Estimates, from a fitted model

ML-estimated Debye characteristic temperature [K]:
Rb₄NdBr₆Cl 135
VSbSn 252
Rb3Zn2I3Cl4 138
V0.2Ta0.8 254
Zr₂BPd₃ (space group P4₃32, No. 212) 278
La3Al13Ni4 450
Mo₅GeB₂ 484
Mg(MnGa)₆ (space group P6/mmm, No. 191) 389
Co₂.₆₂Pd₂.₃₈Ag₈ (space group I-43m, No. 217) 242
TaSe₁.₂₄Te₀.₇₆ 166
OTe₂ 182
VZnCuCl₄ 215
LaGa₂Ge₂ 273
Nb₂TlC 342
Sb2Te1.28S1.72 183
Ni₅SnRh₂ 358